Estimates, from a fitted model

For each compound: ML-estimated a lattice parameter [Å]; ML-estimated formation enthalpy [eV per atom]; ML-estimated volume modulus [gigapascals]
IrAsSe (P2₁3) = 5.926 -0.64 171
MnTlFeC3O4 (P213) = 8.88 -1.0 49.6
Cu₃NiRu₄O₁₂ (Im-3) = 7.25 -1.1 220
Ga₂Ni (Fm-3m) = 5.576 -0.34 115
DyB₄Sc₃O₁₂ (R32) = 8.99 -3.4 164
Sm₆Ge₇Ru₁₆ (Fm-3m) = 7.68 -0.52 170
Ga(BrO₃)₃ (P6₃) = 8.54 -0.34 26.6
CsBaCuF₆ (Fd-3m) = 9.09 -2.8 32.2
Sr₂SmMoO₆ (I4/mmm) = 5.887 -3.0 131
Rb3In2I9 (P63/mmc) = 10.34 -1.1 10.5
Tl₁₀Hg₃Br₁₆ (I4/m) = 8.81 -0.79 17.2
Li₃TlF₆ (Fd-3) = 7.50 -2.7 51
TbGeMo (P6₃mc) = 4.913 -0.60 111
Co₂Ti₀.₈₈Nb₀.₁₂Sn (Fm-3m) = 6.297 -0.38 166
W₀.₉₈Ni₀.₀₀₉₂Pt₀.₀₀₀₈Fe₀.₀₁ (Im-3m) = 3.606 0.01 315
Yb26In9Ru8 (P4/mbm) = 10.66 -0.46 56